Neural-network predictions:

Zr2HfSr3O9 [#74] was studied in ML-r2SCAN shifted to the HSE06 gap, where its double refraction for 589 nm light equals 0.0104.

Within ML-r2SCAN+rVV10 shifted to the HSE06 gap, C12H8CuN8NiO4 [#15] is found to have a double refraction for 589 nm light of 0.36.

Within ML-r2SCAN shifted to the HSE06 gap, GdBiFe2O6 [Pm] is found to have a double refraction for 589 nm light of 0.053.

Within ML-r2SCAN+U shifted to the HSE06 gap, CoTi2Ge2As2O12 [#147] is found to have a double refraction for 589 nm light of 0.087.